Estimated by a model fitted to DFT

## orthorhombic RuB<sub>2</sub> (110) on an orthorhombic SiS<sub>2</sub> (010) substrate
estimated r2SCAN+rVV10 results
remark: this method failed a lab check: work of separation
W<sub>sep</sub>: 0.61 J m⁻²